# Values estimated by a neural network for materials that may not exist

Calculations on Ta5PdB2 in I4/mcm with ML-r2SCAN yield a predicted band gap of 0.0 eV.
With ML-r2SCAN, we obtain for NaCa3GeH3 in P1 (at 300 K) an isotopically pure lattice thermal conductivity of 1.9 W/(m K).
Calculations on crystalline RuTa on amorphous HfO2 with 4.5 O/nm² between them with ML-r2SCAN (remark: a learned potential made the glass) yield a unrelaxed work of separation of 3.2 J/m².
With ML-r²SCAN+rVV10 with HSE06 band edges, we obtain for iridium(110)/monolayer zirconium trisulfide (remark: this method failed a lab check) an electron barrier of 0.3 eV.
Calculations on amorphous Pb12P4Se72Te12 with ML-r²SCAN with HSE06's shift (remark: a learned potential made the glass; this method failed a lab check) yield a predicted Tauc gap of 1.0 eV.
With ML-r²SCAN+rVV10, we obtain for body-centered cubic tungsten(100) on top of indium antimonide (100) (remark: this method failed a lab check) a work of separation of 3.4 J/m².
Calculations on I41/amd Sn(100) on Pmn21 Cu2CdSiS4(010) with ML-r²SCAN+rVV10 (remark: this method failed a lab check) yield a work of separation of 0.5 J/m².
With ML-r2SCAN, we obtain for Pb3ZrF10 in Cmcm a hole mass of 5 m_e.